Calculated results with some random noise added

Crystal  Symmetry  Case  Functional  Remark  Result
monoclinic HfO2  P21/c  tantalum substituting for hafnium  approximate HSE06  -  E(+1/0) − E_VBM 4.12 eV
monoclinic ZrO2  P21/c  Si on Zr's site next to Si on Zr's site  approximate HSE06  some electrons of Si_Zr–Si_Zr(-2) may be the host's own  E(0/-2) − E_VBM 4.15 eV
cubic In2O3  -  nitrogen in place of one oxygen atom  approximate HSE06  -  position of the +3/+2 level above the VBM 1.04 eV
diamond (C)  -  nearest-neighbor pair of a C atom at an interstitial site and Mg replacing a C atom  approximate HSE06  Mg_C–C_i(+2) has rearranged away from the named sites  pair binding energy (Mg_C(+1) + C_i(+1) → Mg_C–C_i(+2)) 7.94 eV